At the ML model of the study of adsorption in HSE06+D4 (starting from r2SCAN+rVV10's structures) level, the (11-20) Ge3SiTe4 surface (R3m) shows an oxygen adsorption energy E_ads at the HSE06-D4 level of -0.1 eV.
According to ML-RPBE, the (10-11) Ca6Hf12N13 surface (R3m) has a nitrogen adsorption energy calculated with the RPBE functional of -2.4 eV.
According to ML-RPBE, the (010) N2SiZn surface (Pna2_1) has an oxygen adsorption energy calculated with the RPBE functional of 1.6 eV.
At the ML model of the study of adsorption in HSE06+D4 (starting from r2SCAN's structures) level, the (3-1-24) Cs2O4SiZn surface (R3) shows an energy of adsorption of H2O from the D4-corrected HSE06 hybrid functional of -1.0 eV.
According to ML-DFT-r2SCAN, the (102) Fe4Ge6Mg surface (I-42m) has a DFT-r2SCAN adsorption energy of atomic sulfur of -1.6 eV.
At the ML-RPBE level, the (10-11) La3Mg2Ru surface (R-3m) shows a nitrogen adsorption energy calculated with the RPBE functional of -1.5 eV.
According to ML-RPBE, the (111) AlB2Rh2 surface (Cmmm) has a CO adsorption energy using the revised PBE functional of Hammer, Hansen and Nørskov of -1.0 eV.
According to ML-BEEF-vdW, on RPBE's structures, the (112) AsPaTe surface (P4/nmm) has a BEEF-vdW carbon adsorption energy E_ads of 3.3 eV.
At the ML model of the study of adsorption in HSE06 (starting from r2SCAN+U's structures) level, the (0001) Rh2SiY surface (R-3m) shows a CO adsorption energy (HSE06) of -2.1 eV.
At the ML-RPBE level, the (11-2) Cu4GaIn surface (C2/m) shows a nitrogen adsorption energy calculated with the RPBE functional of 1.1 eV.
At the ML-RPBE level, the (121) MnNTe surface (Pbca) shows a carbon adsorption energy calculated with the RPBE functional of 3.8 eV.
At the ML-DFT-r2SCAN level, the (010) surface of PdSn2As3 (Cc) shows a DFT-r2SCAN adsorption energy of atomic hydrogen of -0.3 eV.
At the ML-RPBE level, the (110) Au2PrZn4 surface (P4_2/mnm) shows a hydrogen adsorption energy calculated with the RPBE functional of -0.1 eV.
At the ML model of the study of adsorption in HSE06 (starting from r2SCAN's structures) level, the (010) surface of NiAg2GeOS3 (Cm) shows a CO adsorption energy (HSE06) of -0.6 eV.
At the ML-RPBE level, the (011) AlCa2Si surface (Amm2) shows a nitrogen adsorption energy calculated with the RPBE functional of -1.1 eV.
According to an ML model of the study of adsorption in HSE06 (starting from r2SCAN's structures), the (10-10) CGaZr2 MAX phase surface has an adsorption energy E_ads of H at the HSE06 level of -0.9 eV.
According to ML-RPBE, the (001) S8Ta2V3 surface (C2/m) has a nitrogen adsorption energy calculated with the RPBE functional of -0.1 eV.
According to an ML model of the study of adsorption in HSE06+D4 (starting from r2SCAN's structures), the (001) Al2Cu5Ni surface (P4/mmm) has an energy of adsorption of CH3 from the D4-corrected HSE06 hybrid functional of 0.5 eV.
According to ML-DFT-r2SCAN, the (210) surface of Hf4MgC6 (Pa-3) has a DFT-r2SCAN adsorption energy of atomic hydrogen of -1.2 eV.
At the ML model of the study of adsorption in HSE06 (starting from r2SCAN+rVV10's structures) level, the (12-1) NbPt3 surface (P2_1/m) shows a CO adsorption energy (HSE06) of -1.5 eV.
At the ML-DFT-r2SCAN level, the (100) Sb4TeY5 surface (Immm) shows an E_ads of CO (r2SCAN) of -0.7 eV.
At the ML-RPBE level, the (130) AsCdI surface (Cmcm) shows an oxygen adsorption energy calculated with the RPBE functional of 1.2 eV.
According to ML-RPBE, the (010) surface of C4H4O4Pb (P21/c) has a NH3 adsorption energy using the revised PBE functional of Hammer, Hansen and Nørskov of -0.4 eV.
According to ML-DFT-r2SCAN, the (0001) GaGe2Ni2 surface (P-3m1) has an E_ads of H2O (r2SCAN) of -0.3 eV.